Estimates, from a fitted model

# ML-estimated E_g [eV]; ML-estimated melting point T_m [K]; ML-estimated Debye temperature [kelvin]; ML-estimated heat of formation [eV/atom]
Cs1.92K0.08HgBr4, 3.43, 654, 86, -1.5
Cs0.97NdK0.03S2, 3.60, 1802, 240, -2.1
CsCo0.46Mn1.54S3, 1.40, 1304, 210, -1.1
ZnBiS2F, 1.30, 1067, 240, -1.1
Pr0.1Ca0.9MnO3, 1.46, 1960, 620, -2.6
Rb2Cs0.1TiCu1.9S4, 2.18, 1311, 260, -1.2
NaCaB5O9, 5.41, 1164, 510, -2.8
NbCsS2O7, 3.80, 954, 260, -2.0
Ho2TeO2 (P-3m1), 2.15, 2276, 290, -3.3
Gd4Se3O4, 1.81, 1840, 270, -3.0
K3SbO4, 3.66, 1358, 300, -1.9
NiLa2BaO5 (Immm, orthorhombic), 2.36, 2175, 330, -3.0
LaNaGeS4, 3.28, 1261, 240, -1.5
N3Sr10I3O13, 3.27, 1486, 260, -2.3
ZnN2O6 (Pa-3, cubic), 4.55, 597, 290, -0.64
In2K2Cl6, 3.38, 592, 170, -1.6